ML estimates for materials that may not exist:

- BaPdIn (P-62m), V<sub>Ba</sub><sup>0</sup>, Ba-rich: ML-r2SCAN formation energy 2.4 eV
- Cs<sub>20</sub>Li<sub>2</sub>Cu<sub>8</sub>TiNb<sub>8</sub>SnZn<sub>40</sub> (C2), V<sub>Cu</sub><sup>0</sup>, Cu-rich: ML-r2SCAN formation energy 0.8 eV
- Fe<sub>8</sub>PdS<sub>8</sub> (Fm-3m), V<sub>Fe</sub><sup>0</sup>, Fe-rich: ML-r2SCAN formation energy 0.2 eV
- Ni<sub>6</sub>BAs<sub>2</sub> (P-62m), V<sub>As</sub><sup>0</sup>, As-rich: ML-r2SCAN formation energy 1.5 eV